Neural-network predictions for materials that may not exist:

- Sb19Te37Se44 glass: ML-r²SCAN+D3 (remark: a learned potential made the glass) energy of formation (E_form) -0.01 eV atom⁻¹
- Si0.96Al0.04O1.183N0.531 glass: an ML model of a learned potential specific mass 2.55 g/cc
- C18H10Cl8CuF4P2B2 in P-1: ML-r²SCAN+rVV10 m_e* 17.7 mₑ
- AgMg(110) on an Al2SiO5(001) (andalusite structure) substrate: ML-r²SCAN+rVV10 (remark: this method failed a lab check) work of interfacial separation per unit area 1.21 J/m2
- Y2Fe5Ni3B2(0001) surface in P6mm: ML-r²SCAN E_ad of H using r²SCAN -0.95 eV
- Y0.54B0.46O1.072N0.285 glass: ML-r²SCAN+rVV10 (remark: a learned potential made the glass) gravimetric density 4.19 g/cc
- ZrRu(110) [Pm-3m] covered by Mo(111) [Im-3m]: ML-r²SCAN+rVV10 (remark: this method failed a lab check) interface separation energy 4.17 J/m2
- CdZnTe2(110)/TiSi2 interface: ML-r²SCAN specific interfacial energy 1.17 J/m2
- Sc2MnTi2Se8 in C2: ML-HSE06, on the structure from r²SCAN+U high-frequency dielectric constant 10.2
- Bi2O3 in P21/c, point defect F_O, Δμ at the growth limit of lowest defect ΔH_f: ML-r²SCAN with HSE06 band edges (remark: further charges may be stable) defect formation enthalpy with the Fermi energy at midgap -0.02 eV
- Tc2Mo14RhAuS34 in C2/m: ML-HSE estimated band gap E_g 0.44 eV
- BaAg3S7O28 in P3: ML-PBEsol+U static k value 9.7
- Si0.86Ti0.14O1.172N0.552 glass: ML-r²SCAN+rVV10 (remark: a learned potential made the glass) elastic modulus (E) 118 GPa
- (MgO)0.497(SiO2)0.398(Al2O3)0.105 glass: ML-r²SCAN (remark: a learned potential made the glass) energy of formation (E_form) -2.97 eV atom⁻¹
- a-Hf0.8Ga0.2O1.9 on top of InAs: ML-r²SCAN with hybrid band edges (remark: a learned potential made the glass; this method failed a lab check) CBM of Hf0.8Ga0.2O1.9 relative to InAs 3.21 eV
- diamond(110)/Mg2Cu interface: ML-r²SCAN with HSE06 band edges (remark: this method failed a lab check) electron injection barrier 4.18 eV